These calculated values have been blurred a little, so none is exact.

In the approximate HSE description of Li_Zn-Vac_Zn in wurtzite ZnO (remark: a level of Li_Zn(0) may be missing; Li_Zn probably holds its hole too weakly here), the pair binding energy (neutral defects, energy released on pairing) is 0.6 eV.
The approximate r²SCAN (VASP, relaxed, force limit: 0.01, spin orbit: False) number for the ΔΦ_Bn of the In-doped a-Ti0.33Si0.67/Si contact (sample 2, dopant on Si site 1 in plane 4, with 4 Si neighbors) is 0.46 eV.
Next is an interfacial Zn_Ge or Zn_Si defect in the Si0.5Ge0.5/Si(110) heterostructure (1.19×10¹⁴ cm⁻²) (remark: the alloy is an ordered stand-in), where approximate HSE puts the E_seg (relative to bulk Si0.5Ge0.5) at 0.0 eV.
Note that the approximate r²SCAN+rVV10 with HSE06 band edges electron barrier from Mo0.75W0.25S2 into ZrSeS for a ZrSeS/Mo0.75W0.25S2 van der Waals heterostructure is -0.57 eV.
Using approximate r²SCAN, we find that the E_seg (relative to bulk In0.5Al0.5As) for Cl as an interstitial at the interface of In0.5Al0.5As on InP(001) (1.43×10¹⁴ per cm²) (remark: a nearly equal site gives another shift) is about 0.07 eV.
The approximate HSE value of the pair binding energy (neutral defects, energy released on pairing) for Cl on O's site next to a vacancy of O in Cu2O (Pn-3m) is -0.1 eV.
With the approximate r²SCAN+rVV10 with HSE06 band edges functional, the Schottky barrier to the valence band for the L12 ScRh3(110)/rhombohedral bismuth telluride (0001) interface (remark: this method failed a lab check: a barrier's change between two metals on one substrate) works out to 1.08 eV.
For H_i-H_i in C-type Y2O3, approximate HSE gives the metastable (+2/+1) double donor level below the conduction band as 0.93 eV.
The predicted electron barrier from Al0.8125Ga0.1875P into GaAs for an Al0.8125Ga0.1875P/gallium arsenide heterostructure on a (110) GaAs substrate, using approximate HSE06 + SOC, is about 0.43 eV.
Approximate r²SCAN predicts the pair binding energy ((Mg_Hf–Ta_Hf)′′ from Mg_Hf′′ + Ta_Hf×, energy released on pairing) for Mg_Hf-Ta_Hf in HfZrO4 (Pc, chemically ordered alloy) to be -0.08 eV.
For reference, the approximate r²SCAN grain boundary segregation free energy for the Ti(W) alloy at 650 K is -0.41 eV.
For Fe migration by the interstitial mechanism in HfZrO4 (Pc, ordered ferroelectric, charge 0, unpaired electrons: 2), the 3D migration energy E_m (upper bound) expected from approximate r²SCAN is about 3.1 eV.
The E_b(sol–vac) (attraction positive) that approximate r²SCAN assigns to migration of the Mo_Ir–Vac_Ir pair in Ir (Fm-3m, fcc) is -0.1 eV.
